Gd4MgTe3O16 (Pnna)
functional: ML-r2SCAN
heat capacity per unit mass at constant volume and 298 K: 0.351 J g⁻¹ K⁻¹

Au2CaO2 (I4_1/amd, tetragonal)
functional: ML-r2SCAN+rVV10
heat capacity per unit mass at constant volume and 298 K: 0.231 J g⁻¹ K⁻¹

C6H15BrN3LiO3 (P31c, trigonal)
functional: ML-r2SCAN+rVV10
heat capacity per unit mass at constant volume and 298 K: 1.02 J g⁻¹ K⁻¹

NaTbTe2 (R-3m, rhombohedral)
functional: ML-r2SCAN+rVV10
heat capacity per unit mass at constant volume and 298 K: 0.220 J g⁻¹ K⁻¹

BiInSe5Sn2 (Cmc2_1, orthorhombic)
functional: ML-r2SCAN+rVV10
heat capacity per unit mass at constant volume and 298 K: 0.227 J g⁻¹ K⁻¹

CrF6LiV (P312, trigonal)
functional: ML-r2SCAN+U
heat capacity per unit mass at constant volume and 298 K: 0.823 J g⁻¹ K⁻¹

BaBe2MgO8Si2 (P-3m1, trigonal)
functional: ML-r2SCAN
heat capacity per unit mass at constant volume and 298 K: 0.601 J g⁻¹ K⁻¹

AlMnNi2 (I4/mmm, tetragonal)
functional: ML-r2SCAN
heat capacity per unit mass at constant volume and 298 K: 0.450 J g⁻¹ K⁻¹

GaNOZr (Pca2_1, orthorhombic)
functional: ML-r2SCAN+rVV10
heat capacity per unit mass at constant volume and 298 K: 0.410 J g⁻¹ K⁻¹

B2K3O12Sb3 (P31m, trigonal)
functional: ML-r2SCAN
heat capacity per unit mass at constant volume and 298 K: 0.508 J g⁻¹ K⁻¹

cesium selenide (Fm-3m, cubic)
functional: ML-r2SCAN
heat capacity per unit mass at constant volume and 298 K: 0.217 J g⁻¹ K⁻¹

AgBiOS (P4/nmm, tetragonal)
functional: ML-r2SCAN
heat capacity per unit mass at constant volume and 298 K: 0.252 J g⁻¹ K⁻¹

AsIn31O48 (R3, rhombohedral)
functional: ML-r2SCAN+U
heat capacity per unit mass at constant volume and 298 K: 0.365 J g⁻¹ K⁻¹

K4Mg3Sb2SiTl2 (P-4b2, tetragonal)
functional: ML-r2SCAN+rVV10
heat capacity per unit mass at constant volume and 298 K: 0.315 J g⁻¹ K⁻¹

Ba2H8O8Sn (P2_1/c, monoclinic)
functional: ML-r2SCAN
heat capacity per unit mass at constant volume and 298 K: 0.532 J g⁻¹ K⁻¹

ClO4Sr2V (Pbcm, orthorhombic)
functional: ML-r2SCAN
heat capacity per unit mass at constant volume and 298 K: 0.497 J g⁻¹ K⁻¹

Ca4N12P6S (I-43m, cubic)
functional: ML-r2SCAN
heat capacity per unit mass at constant volume and 298 K: 0.652 J g⁻¹ K⁻¹

Cd2Cr6O18Pu3V (C2/c, monoclinic)
functional: ML-r2SCAN+U
heat capacity per unit mass at constant volume and 298 K: 0.365 J g⁻¹ K⁻¹

O3S3Sc8Si2 (I4/mmm, tetragonal)
functional: ML-r2SCAN
heat capacity per unit mass at constant volume and 298 K: 0.616 J g⁻¹ K⁻¹

FePtS2 (Pmna, orthorhombic)
functional: ML-r2SCAN
heat capacity per unit mass at constant volume and 298 K: 0.277 J g⁻¹ K⁻¹

cesium fluoride (Pm-3m, cubic)
functional: ML-r2SCAN
heat capacity per unit mass at constant volume and 298 K: 0.320 J g⁻¹ K⁻¹

ScAl(BS3)2 (R-3)
functional: ML-r2SCAN
heat capacity per unit mass at constant volume and 298 K: 0.705 J g⁻¹ K⁻¹

lanthanum niobate (I4_1/amd, tetragonal)
functional: ML-r2SCAN
heat capacity per unit mass at constant volume and 298 K: 0.395 J g⁻¹ K⁻¹

BeHgSe2 (P42/mnm)
functional: ML-r2SCAN
heat capacity per unit mass at constant volume and 298 K: 0.242 J g⁻¹ K⁻¹